Estimates, from a fitted model

For each compound: ML-estimated bulk modulus [gigapascals]; ML-estimated highest phonon frequency [cm^-1]; ML-estimated thermal conductivity [W/mK]; ML-estimated Vickers hardness H_V [gigapascals]
Sr$_{8}$Eu(BN$_{2}$)$_{6}$ [No. 227] | 80 1631 3.0 6.2
Ag$_{8}$Ge$_{0.92}$Si$_{0.08}$Te$_{6}$ | 41.1 249 0.26 0.96
Te$_{0.95}$GeS$_{0.05}$ | 36.2 173 1.5 1.13
Zn4N | 82 435 20 3.07
CrPRu | 196 425 9 9.2
CoV | 199 236 37 5.1
GdCo$_{2}$I$_{2}$O$_{9}$ | 66 819 1.4 4.73
Sr$_{0.3}$Ca$_{0.7}$Rh$_{2}$B$_{2}$ | 154 779 13 7.9
GaBAu | 150 557 29 6.7
V2PtC [P63/mmc] | 254 618 25 7.8
CdO$_{2}$ | 131 840 5.7 4.20
Ni5Ge6 | 141 286 29 4.30
Ir$_{0.19}$Ni$_{0.81}$ | 220 268 54 1.75
LaRh$_{4}$Ge$_{12}$ | 120 277 5.1 7.0
Si4Ir5 | 248 445 26 13.7
Mg(ClO$_{3}$)$_{2}$ | 21.3 1116 2.5 1.99
La$_{2}$Ir$_{2}$O$_{7}$ | 179 647 3.2 9.8
AsLaMo | 95 254 3.2 4.56
Y$_{3}$Te$_{4}$Au$_{3}$ [No. 220] | 67 174 1.1 2.88
TbHf$_{3}$ReCl$_{19}$ | 14.2 411 0.9 1.35
Cu2P2PdO9 | 70 1120 3.9 6.5
Ca0.62Y0.38F2.18 | 87 418 4.9 2.35
Ba$_{0.86}$Sm$_{0.14}$FeO$_{2.833}$ | 131 645 2.8 7.9
Y$_{3}$Sb$_{7}$ | 59 175 10 2.78
K3W2S2Br11 | 11.8 373 0.62 0.72
Ba$_{4}$RuO$_{6}$ | 91 594 1.5 6.1
Mn$_{0.8}$Sr$_{0.2}$O | 112 493 3.1 6.0
LiTa2Nb9 | 171 302 18 3.33
Re$_{3}$P$_{4}$ | 222 478 17 14.2
K$_{2}$Ga$_{4}$Hg$_{2}$S$_{9}$ | 31.8 415 1.0 1.98
Tb$_{2}$MnO$_{4}$ | 144 631 3.2 6.9
Cd2TeO4 | 59 702 1.5 3.29